{"formula": "Ni2TaIn", "sg": "Fm-3m", "case": "Ni vacancy hopping, path: the easiest", "xc": "ML-r²SCAN on a learned potential's paths", "migration barrier Em [eV]": 1.1}
{"formula": "Al2IrO5", "sg": "I-42d", "case": "neutral Al-site vacancy, Al-rich chemical potentials", "xc": "ML-r²SCAN+rVV10", "E_f [eV]": 8.6}
{"formula": "trigonal Ho2O2Se(01-11)/trigonal SiO2(01-11) interface", "xc": "ML-r²SCAN+rVV10 with HSE06 band edges", "remark": "4f levels left out", "ΔEv (Ho2O2Se relative to SiO2) [eV]": 3.4}
{"formula": "In0.5Al0.4375Ga0.0625As/Al0.6875In0.3125Sb interface, (001) orientation, at the in-plane lattice constant of InAs0.6875P0.3125", "xc": "ML-HSE06+SOC", "remark": "this method failed a lab check", "ΔEv (In0.5Al0.4375Ga0.0625As relative to In0.3125Al0.6875Sb) [eV]": -0.7}
{"formula": "double-layer ZnAl2S4", "xc": "ML-r²SCAN+rVV10", "remark": "this method failed a lab check", "work of separation [J/m2]": 0.45}
{"formula": "tetragonal InGaP2(001) [zincblende (100)]/tetragonal GeO2(110) interface", "xc": "ML-r²SCAN+rVV10 with HSE06 band edges", "ΔEv (InGaP2 relative to GeO2) [eV]": 3.0}
{"formula": "GaRh3B", "sg": "Pm-3m", "case": "(100) surface", "xc": "ML-r²SCAN", "surface energy γ [J/m2]": 1.7}
{"formula": "LaGa2P3", "sg": "P21/m", "xc": "ML-r²SCAN+rVV10", "shear modulus of elasticity [GPa]": 41}
{"formula": "Ca4BiPHI", "sg": "Pna21", "xc": "ML-r²SCAN+rVV10", "bulk modulus K [GPa]": 36}
{"formula": "Rb2WO4", "sg": "C2/m", "case": "Br on O's site", "xc": "ML-HSE", "remark": "further charges may be stable", "charge-state transition level (1+/0) referenced to the VBM [eV]": 3.9}
{"formula": "tetragonal CuGaS2(101)/trigonal ZrSe2(0001) junction", "xc": "ML-r²SCAN+rVV10", "remark": "this method failed a lab check", "work of separation [J/m2]": 0.3}
{"formula": "Zr3Au/Si(110) interface, with Se segregation", "xc": "ML-r²SCAN", "γ_int [J/m2]": -0.5}
{"formula": "Pt3Zn/Si(100) interface, with Ag segregation", "xc": "ML-r²SCAN with HSE06 band edges", "remark": "this method failed a lab check", "φBn [eV]": 0.7}
{"formula": "cubic GaAs(110)/β-Ba2TiO4(10-1) interface", "xc": "ML-r²SCAN+rVV10 with HSE06 band edges", "ΔEv (GaAs relative to Ba2TiO4) [eV]": 3.2}
{"formula": "K2Sb2US6", "sg": "Cc", "xc": "ML-r²SCAN+rVV10", "effective mass of electrons [m₀]": 15}
{"formula": "InAs0.25P0.75/Hg0.25Zn0.1875Mg0.5625S on InP(001)", "xc": "ML-HSE06+SOC", "remark": "this method failed a lab check", "ΔEv (InAs0.25P0.75 relative to Hg0.25Zn0.1875Mg0.5625S) [eV]": 1.1}
{"formula": "rhombohedral MgCN2(01-12)/orthorhombic P(010) junction", "xc": "ML-r²SCAN+rVV10", "remark": "this method failed a lab check", "work of separation [J/m2]": 0.3}
{"formula": "double-layer AuSe", "xc": "ML-r²SCAN+rVV10", "remark": "this method failed a lab check", "work of separation [J/m2]": 0.40}
{"formula": "Ag(001) on RuSi(110) (caesium chloride structure)", "xc": "ML-r²SCAN+rVV10", "remark": "this method failed a lab check", "work of separation [J/m2]": 2.3}
{"formula": "TiNiBO", "sg": "P4/nmm", "xc": "ML-r²SCAN", "ΔHf [eV/atom]": -1.5}
{"formula": "Ba2CeLaO6", "sg": "Fm-3m", "xc": "ML-r²SCAN+U", "effective mass of electrons [m₀]": 27}
{"formula": "Cs2AgPS4", "sg": "P-1", "xc": "ML-r²SCAN+rVV10", "hole effective mass [m₀]": 3.0}
{"formula": "Zr2Ni/Cd2SeTe(001) interface", "xc": "ML-r²SCAN", "γ_int [J/m2]": -0.4}
{"formula": "tetragonal Pt3Ge(101) on top of tetragonal Bi2O2Te(112)", "xc": "ML-r²SCAN+rVV10 with HSE06 band edges", "remark": "this method failed a lab check", "φBn [eV]": -0.3}